Machine-learning estimates, not calculations

formula & functional & work per unit area to separate the interface into two free surfaces [J m⁻²] \\
\hline
hexagonal NiSb(10-10) on top of TaN(10-10) (P-62m) & estimated r²SCAN+rVV10 & 2.51 \\
cubic FeRh(111) on top of hcp Os(0001) & estimated r²SCAN+rVV10 & 4.56 \\
cubic TaIr3(111) on top of cubic LaSn3(110) & estimated r²SCAN+rVV10 & 2.85 \\
P63mc BeO(10-10) on Pm-3m Na3OCl(110) & estimated r²SCAN+rVV10 & 0.8 \\